# Values estimated by a neural network for possibly hypothetical materials

[ML-r2SCAN with HSE06 band edges] MgY/AlGaAs₂(001) (remark: this method failed a lab check): n-type barrier height = 0.52 eV
[ML-r2SCAN meta-GGA] rhombohedral Cs₂TiBr₆O₁₈ [R3̄], at 300 K: lattice thermal conductivity κl in the absence of isotopic disorder = 0.82 W/m·K
[ML-HSE06 + SOC] In0.3125Al0.6875As0.9375Sb0.0625/In0.25Al0.75As on GaAs(110) (remark: this method failed a lab check): valence band offset (In₀.₃₁₂₅Al₀.₆₈₇₅As₀.₉₃₇₅Sb₀.₀₆₂₅ relative to In₀.₂₅Al₀.₇₅As) = 0.24 eV
[ML-r2SCAN+rVV10 with HSE06 band edges] orthorhombic Hf₃AlN(001) deposited on A-type Nd₂O₃(0001) (remark: this method failed a lab check; 4f levels left out): n-type barrier height = 1.10 eV
[ML-r2SCAN meta-GGA] monoclinic CrRbP₂S₇ [C2] (remark: without LO-TO splitting): highest phonon wavenumber at q = 0 (without LO–TO splitting) = 606 cm-1
[ML-r2SCAN+rVV10 with HSE06 band edges] Au(111) contact to 1L GeSe (remark: this method failed a lab check): n-type barrier height = 1.18 eV
[ML-r2SCAN+rVV10] triclinic Cd₃Zn₃Si₃Te₄Se₈ [P1̄]: estimated Eg = 1.73 eV
[ML-r2SCAN meta-GGA] monoclinic Ru₄LiNa₇F₂₄ [C2/m]: average electron effective mass = 46 m₀
[ML-r2SCAN meta-GGA] trigonal Pb₄Al₃ [P3̄m1]: bulk modulus = 42.1 GPa
[ML-r2SCAN meta-GGA] triclinic Cu₂VY₂Se₆ [P1̄] (remark: without LO-TO splitting): highest phonon wavenumber at q = 0 (without LO–TO splitting) = 241 cm-1
[ML-r2SCAN meta-GGA] cubic In₂PtRh [Fm3̄m]: E_f = -0.47 eV atom⁻¹
[ML-r2SCAN+rVV10 with HSE06 band edges] orthorhombic Bi₂S₃(100)/cubic CdS(110): valence band offset (Bi₂S₃ relative to CdS) = -0.07 eV
[an ML model of a learned potential] amorphous S61Mg39 oxynitride with 18% N: mass per unit volume = 3.08 g/cc
[ML-r2SCAN+rVV10] rhombohedral TlRbI₄ [R3c]: average electron effective mass = 0.66 m₀
[ML-r2SCAN meta-GGA] monoclinic AgV₃Ti₁₄Sr₈Se₁₇N₁₅ [P2/m]: estimated Eg = 0.00 eV
[ML-r2SCAN+rVV10] InSeS glass (atomic ratio In:Se:S = 25:23:52) (remark: a learned potential made the glass): Young modulus = 26.3 GPa